Properties predicted by machine learning for possibly hypothetical materials:

According to ML-r²SCAN, La(SeH)2Cl [P2_1/m] has a volume per atom of 21.6 Å³ per atom.